Estimated by a model fitted to DFT

Formula & Method & Remark & Work per unit area to separate the interface into two free surfaces [J/m²] \\
\hline
Fm-3m Ag(111) on P21/c Bi2O3(010) & ML-r2SCAN+rVV10 & this method failed a lab check: work of separation & 0.53 \\
bcc Li(111)/tetragonal LaCuOSe(101) interface & ML-r2SCAN+rVV10 & this method failed a lab check: work of separation & 1.13 \\
orthorhombic RuB$_{2}$(110)/hexagonal Si$_{3}$N$_{4}$(10$\bar{1}$0) interface & ML-r2SCAN+rVV10 & this method failed a lab check: work of separation & 2.71 \\
Fd-3m Ge(100) on R-3m KLaS2(10-14) & ML-r2SCAN+rVV10 & - & 0.65 \\